Learned estimates of DFT results for real and hypothetical materials (not calculations).

With ML-r²SCAN+rVV10, we obtain for 46Al2O3–33.6HfO2–20.4ZrO2 glass (mol%) (remark: a learned potential made the glass) a formation energy relative to the pure elements of -3.42 eV atom⁻¹.
Calculations on Zr3C2Pb in P63/mmc with ML-DFT-r2SCAN yield an estimated VBM–CBM gap of 0.00 eV.
Calculations on Os(0001)/LaAlO3(10−14) (rhombohedral perovskite type) with ML-r²SCAN+rVV10 (remark: this method failed a lab check) yield a work of separation of 1.43 J m⁻².
Calculations on the VSi2/GaAs(110) interface with ML-r²SCAN with HSE06 band edges (remark: this method failed a lab check) yield a Schottky barrier to the conduction band of 0.60 eV.
With ML-DFT-r2SCAN, we obtain for a Li3CoO3(100) slab in C2221 a surface energy of 0.83 J m⁻².
With ML-DFT-r2SCAN, we obtain for NdAu2Sn14 in P-1 an electrical resistivity at 300 K of 73 uOhm cm.
With ML-r²SCAN, from the Fermi surface, we obtain for Dy2RuB6 in Pbam an average plasma frequency ω_p of 1.57 eV.
Calculations on orthorhombic BiTi8O7(010) on top of monoclinic In6S7(001) with ML-r²SCAN+rVV10 with HSE06 band edges (remark: this method failed a lab check) yield a Schottky barrier to the conduction band of -0.02 eV.